crystal & functional & remark & energy of formation (E$_{form}$) [eV per atom] \\
\hline
S-Ga glass (45 at.% Ga, balance S) & ML-r²SCAN+D3 & a learned potential made the glass & -0.8 \\